Machine-learning estimates, not calculations

B32 LiGa(100)/hexagonal BaAgP(10-10) interface; ML-r2SCAN+rVV10 (remark: this method failed a lab check: work of separation); work of separation: 1.17 J/m²
P-3m1 SiTe2(0001) on C2/m Y2Si2O7(110); ML-r2SCAN+rVV10 (remark: this method failed a lab check: work of separation); work of separation: 0.41 J/m²
face-centered cubic Al(110)/cubic NiMnSb(111) interface; ML-r2SCAN+rVV10; work of separation: 2.67 J/m²
Fm-3m Ir(100) on Fm-3m CaF2(110); ML-r2SCAN+rVV10 (remark: this method failed a lab check: work of separation); work of separation: 0.58 J/m²
cubic PdCu3(110)/bcc Cr(100) interface; ML-r2SCAN+rVV10; work of separation: 3.68 J/m²
hexagonal Nb3Se4(10-10)/hexagonal La(0001) interface; ML-r2SCAN+rVV10; work of separation: 1.76 J/m²
cubic Laves phase LuIr2(111)/antifluorite Rh2P(111) interface; ML-r2SCAN+rVV10; work of separation: 3.28 J/m²
hexagonal La(0001)/orthorhombic Pd3B(010) interface; ML-r2SCAN+rVV10; work of separation: 3.43 J/m²